compound	symmetry	theory	result
Zn-Ag-Pt compound Zn21Ag9Pt8	P4_2/mmc, No. 131	ML-DFT (r2SCAN)	rms Fermi velocity ⟨v_F²⟩^(1/2) 8.6 ×10⁵ m/s
Ca18Sb2AsP3N6	Amm2	ML-DFT (r2SCAN)	E_coh 4.03 eV per atom